formula & method & result \\
\hline
Pm-3m Mg3NF3(100) on I4/mmm SrO2(001) & ML-r2SCAN+rVV10 with HSE06 band edges & VBM of Mg$_3$NF$_3$ relative to SrO$_2$ 0.28 eV \\
AlF$_3$ (0001)/TiNiSn (110) & ML-r2SCAN+rVV10 with HSE06 band edges & VBM of AlF$_3$ relative to TiNiSn -6.74 eV \\
NiO (100)/SrSe (100) & ML-r2SCAN+rVV10 with HSE06 band edges & VBM of NiO relative to SrSe -0.45 eV \\
Fm-3m SrCl2(111) on P63mc ZnS(10-10) [4H polytype] & ML-r2SCAN+rVV10 with HSE06 band edges & VBM of SrCl$_2$ relative to ZnS -1.84 eV \\
F-43m AlAs(110) on R-3m AgScO2(0001) & ML-r2SCAN+rVV10 with HSE06 band edges & VBM of AlAs relative to AgScO$_2$ 0.60 eV \\
MgSe (100)/Li$_3$N (10$\bar{1}$0) & ML-r2SCAN+rVV10 with HSE06 band edges & VBM of MgSe relative to Li$_3$N -0.97 eV \\
Pnma YF3(101) on P-3m1 Ge2Sb2Te5(0001) & ML-r2SCAN+rVV10 with HSE06 band edges & VBM of YF$_3$ relative to Ge$_2$Sb$_2$Te$_5$ -6.13 eV \\
Sr$_2$GeSe$_4$ (100)/ZnAs (100) & ML-r2SCAN+rVV10 with HSE06 band edges & VBM of Sr$_2$GeSe$_4$ relative to ZnAs -1.41 eV \\
F-43m CdSe(110) on Pm-3m SrTiO3(100), fit 2 & ML-r2SCAN+rVV10 with HSE06 band edges & VBM of CdSe relative to SrTiO$_3$ 1.74 eV \\
Sb$_2$TeSe$_2$ (0001)/InS (010) & ML-r2SCAN+rVV10 with HSE06 band edges & VBM of Sb$_2$TeSe$_2$ relative to InS 1.39 eV \\
AlP (110)/Ag$_2$MoO$_4$ (110) & ML-r2SCAN+rVV10 with HSE06 band edges & VBM of AlP relative to Ag$_2$MoO$_4$ 0.95 eV \\
V$_2$MoO$_8$ (010)/LaOS (201) & ML-r2SCAN+rVV10 with HSE06 band edges & VBM of V$_2$MoO$_8$ relative to LaOS -1.76 eV \\